| compound | symmetry | theory | result |
|---|---|---|---|
| orthorhombic ScNi2Pd | Pmma, no. 51 | ML-r²SCAN | plasma frequency ω_p 3.65 eV |
| Hf5BN3 | Cm | ML-r²SCAN | plasma frequency ω_p 3.65 eV |
| orthorhombic Sb2CuAl4 | Cmcm, no. 63 | ML-r²SCAN | plasma frequency ω_p 3.86 eV |
| hexagonal LaInAg9Hg3 | P63/mmc, no. 194 | ML-r²SCAN | plasma frequency ω_p 4.26 eV |
| monoclinic Ca2Rh3Ir3B4 | P2/m, no. 10 | ML-r²SCAN | plasma frequency ω_p 3.95 eV |
| hexagonal Hf5Ge3P | P63/mcm, no. 193 | ML-r²SCAN | plasma frequency ω_p 2.89 eV |
| Li3Sc5In3GaGe3 | P-4m2 | ML-r2SCAN, from the Fermi surface | ⟨ħω_p⟩ 2.62 eV |
| tetragonal Zr4CoCu3 | I4/mmm, no. 139 | ML-r²SCAN | plasma frequency ω_p 3.08 eV |
| CuSb8Pd12Ru3 | C2/m | ML-r²SCAN | plasma frequency ω_p 2.92 eV |
| orthorhombic Th3Cd2C | Cmmm, no. 65 | ML-r²SCAN | plasma frequency ω_p 3.48 eV |
| tetragonal SrAg6Zn2 | P4/mmm, no. 123 | ML-r²SCAN | plasma frequency ω_p 6.12 eV |
| tetragonal MgZr4Cu5 | P4/mmm, no. 123 | ML-r²SCAN | plasma frequency ω_p 3.60 eV |
| tetragonal Y3Ge2 | P43212, no. 96 | ML-r²SCAN | plasma frequency ω_p 1.41 eV |
| Mn5Hf | C2/m | ML-r²SCAN | plasma frequency ω_p 2.39 eV |
| tetragonal AlScRuSi2 | I-4m2, no. 119 | ML-r²SCAN | plasma frequency ω_p 3.60 eV |
| orthorhombic ThMg21Zn2Cu15 | Imm2, no. 44 | ML-r²SCAN | plasma frequency ω_p 3.98 eV |
| orthorhombic La6Ni3Si14 | Pmm2, no. 25 | ML-r²SCAN | plasma frequency ω_p 3.02 eV |
| monoclinic Sc4Ni2InSi4 | C2/m, no. 12 | ML-r²SCAN | plasma frequency ω_p 2.33 eV |
| trigonal Ca4Mg3In2 | P-3m1, no. 164 | ML-r²SCAN | plasma frequency ω_p 3.36 eV |
| CrPd4Zn | Ama2 | ML-r²SCAN | plasma frequency ω_p 2.91 eV |
| Ti2Mn | I4/mmm | ML-r²SCAN | plasma energy ħω_p (r2SCAN) 3.87 eV |
| Hf3Ti3S8 | R-3m | ML-r²SCAN | plasma frequency ω_p 1.83 eV |
| SrTiPt2Al | I-4m2 | ML-r²SCAN | plasma frequency ω_p 3.07 eV |
| tetragonal Ta2CoAl | P4mm, no. 99 | ML-r²SCAN | plasma frequency ω_p 3.91 eV |